## Ca3NGa4 in Pmmn
ML-r2SCAN results
spectral reflectance R(λ) at 650 nm: 48.6 %

## Pt2SrBi in Fm-3m, no. 225
ML-r2SCAN results
spectral reflectance R(λ) at 650 nm: 58.8 %

## MgTaPt2 in Pmmm, no. 47
ML-r2SCAN results
spectral reflectance R(λ) at 650 nm: 61.9 %

## CaGa2Au4Ge in R-3m, no. 166
ML-r2SCAN results
spectral reflectance R(λ) at 650 nm: 70.1 %

## BaRu2Sn2B in P4/mmm
ML-r2SCAN results
spectral reflectance R(λ) at 650 nm: 43.5 %

## Pd6Cu5Sb in Cmmm, no. 65
ML-r2SCAN results
spectral reflectance R(λ) at 650 nm: 63.3 %

## CaYAuZr in P4mm, no. 99
ML-r2SCAN results
spectral reflectance R(λ) at 650 nm: 59.4 %

## Ti6AuRh5 in Cmmm, no. 65
ML-r2SCAN results
spectral reflectance R(λ) at 650 nm: 54.1 %

## Y2RhPt3 in P63/mmc
ML-r2SCAN results
spectral reflectance R(λ) at 650 nm: 57.4 %

## ZrRhIrMn in Pmmm, no. 47
ML-r2SCAN results
spectral reflectance R(λ) at 650 nm: 53.5 %

## ordered Hf4.5Zr1.5Ni5W in Immm, no. 71
ML-r2SCAN results
spectral reflectance R(λ) at 650 nm: 56.2 %

## Cu2O2F in Cm
ML-r2SCAN results
spectral reflectance R(λ) at 650 nm: 31.7 %